Approximate values: calculated results with some random noise added.

Estimated intergranular segregation free energy for Ag dissolved in Ru at 550 K (approximate DFT (r2SCAN)): about -0.46 eV.
The Eb (positive = bound) for Be_Ga^{×} + Be_Ga^{×} → (Be_Ga–Be_Ga)^{×} for a complex of a Be-on-Ga substitution and a Be-on-Ga substitution in β-Ga2O3, according to approximate PBE0, is -0.08 eV.
For SnSb2Te4/InSe bilayer (remark: this method failed a lab check: barrier for holes), the approximate r2SCAN+rVV10 with HSE06 band edges valence band offset Ev(InSe) − Ev(SnSb2Te4) is -1.23 eV.
The metastable (+5/+4) charge transition level below the CBM that approximate hybrid DFT (HSE06) assigns to a complex of a S-on-O substitution and an interstitial Li atom in baddeleyite-type HfO2 (remark: S_O–Li_i(+5) may not be converged; a level of S_O–Li_i may be missing) is about 3.65 eV.
In approximate DFT (r2SCAN), the upper limit of the migration energy for three-dimensional diffusion associated with interstitial Ta (Ta_i) diffusion in Al2O3 (R-3c, no. 167, corundum, 2+ charge state, unpaired electrons: 1) is about 2.97 eV.
Based on approximate r2SCAN (VASP, relaxed), the segregation energy E_seg from the bulk for Se for Si in plane 2 (site 1, with 1 Ti and 4 Si as neighbours) at a contact of amorphous Ti0.50Si0.50 on Si, wide sample 1 is estimated at about -1.30 eV.
The approximate hybrid DFT (HSE06) Eb (positive = bound) for EF = Ev + Eg/2 for Ta on Mo's site next to a vacancy of Mo in 2H-MoS2 (P63/mmc) is 0.00 eV.
For a system consisting of substitutional As on Ge or Si sites at the Si/Si0.75Ge0.25(001) heterointerface (0.83×10¹⁴ per cm²) (remark: the alloy is an ordered stand-in), the approximate DFT (r2SCAN) dopant segregation energy (interface minus Si bulk) is about 0.01 eV.
The conduction band offset Ec(GaSe) − Ec(PtSeTe) obtained with approximate r2SCAN+rVV10 with HSE06 band edges for GaSe/PtSeTe bilayer is about 0.46 eV.
Density functional theory with approximate DFT (r2SCAN) puts the lowest obtained energy ΔE_min at 3.57 Å defect spacing and charge 0, measured from the closest-pair configuration for Mg on Hf's site next to a vacancy of O in monoclinic HfO2 (P21/c) at 0.9 eV.
